Surrogate-model predictions

crystal & functional & remark & W$_{sep}$ [J/m²] \\
\hline
YRh$_{2}$ (110) on a Ta$_{6}$S (10$\bar{1}$) substrate & ML-r2SCAN+rVV10 & - & 4.4 \\
Pm-3m LaPd3(100) on Fm-3m CdF2(110) & ML-r2SCAN+rVV10 & this method failed a lab check: work of separation & 2 \\
TlBiS$_{2}$ (10$\bar{1}$4) on a ZnSnSb$_{2}$ (110) substrate & ML-r2SCAN+rVV10 & - & 0.6 \\
Ir$_{2}$P (111) on a Zr$_{5}$Al$_{3}$C (10$\bar{1}$1) substrate & ML-r2SCAN+rVV10 & - & 4 \\
P6/mmm YCo5(11-21) on Fd-3m LuRh2(111) & ML-r2SCAN+rVV10 & - & 3.8 \\
Cu$_{3}$TaS$_{4}$ (110) on a PbSe (110) substrate & ML-r2SCAN+rVV10 & - & 0.8 \\
Al(111) on MgTiO3(10−14) (ilmenite structure) & ML-r2SCAN+rVV10 & this method failed a lab check: a work of adhesion's change between two substrates & 0.9 \\
Pm-3m YPd3(111) on I4/mmm In(101) & ML-r2SCAN+rVV10 & - & 2.3 \\
LuIr$_{2}$ (100) on an Y$_{2}$BiO$_{2}$ (101) substrate & ML-r2SCAN+rVV10 & - & 2.2 \\